Learned estimates of DFT results for possibly hypothetical materials:

With an ML model of the study of adsorption in HSE06 (starting from r2SCAN's structures), we obtain for the (101) surface of Ti2InAu (Cmcm) a ΔE_O* (HSE06) of -2.48 eV.
With ML-r2SCAN+rVV10, we obtain for Ca(111)/ε-TaN-type TaN(10−11) (remark: this method failed a lab check) a separation work of 2.31 J/m^2.
With ML-r2SCAN+rVV10, we obtain for Sr3Se2S (Cc, #9) an average LTC at 300 K excluding isotope scattering, from r2SCAN Boltzmann transport calculations of 2.56 W/(m K).
With ML-r²SCAN, we obtain for Zr3Ti6AlZn2Ni2 (P3m1, #156) a ρ(300 K) of 165 micro-ohm cm.
With ML-r²SCAN, we obtain for Ca2LuNbO6 (P21/c) (at 300 K) a κ_lat without phonon-isotope scattering of 3.3 W/(m K).
Calculations on CaMg2Co9 (R-3m, #166) with ML-r²SCAN yield a plasma frequency ωp of 4.32 eV.
Calculations on BaMg3Co2F12 (Cmcm, #63) with ML-r²SCAN yield a formation energy of -3.36 eV atom⁻¹.
With ML-r²SCAN, we obtain for Fe and Zn on each other's sites in FeZnGe (Pmmm) (charge: 0) a formation energy of a close antisite pair of 1.07 eV.
Calculations on ordered K0.5Na0.5SnP (P3m1, #156) with ML-r2SCAN+rVV10 yield a predicted bandgap energy of 0.93 eV.
With ML-r²SCAN, we obtain for ScTaIr2 (P4/mmm, #123) a shear modulus of 87 GPa.
Calculations on Ba2InTaO6 (Fm-3m, #225) with ML-r²SCAN yield a total (electronic + ionic) dielectric constant of 26.8.
Calculations on a MgCl2(0001)/Rh2S3(001) stack, lattice match 2 with ML-r2SCAN+rVV10 (remark: this method failed a lab check) yield an ideal work of separation (W_sep) of 0.21 J/m^2.
Calculations on ordered Mg0.5Zn0.5Te0.5Se0.5 (R3m, #160) with ML-r2SCAN+rVV10 yield an average LTC at 300 K excluding isotope scattering, from r2SCAN Boltzmann transport calculations of 15.6 W/(m K).
With ML-r2SCAN+rVV10, we obtain for C4H5N5O2 (P2_1/c, #14) a formation energy of -0.18 eV atom⁻¹.
With ML-r²SCAN, we obtain for ordered Sn0.5Ge1.5PdPtS (P-4m2, #115) a bulk modulus B0 of 119 GPa.
Calculations on a Sb_Sn center in Ag2ZnSnS4 (I-4, #82) with ML-r2SCAN with HSE06 band edges (remark: further charges may be stable) yield a (0/1−) charge transition level above the VBM of 1.49 eV.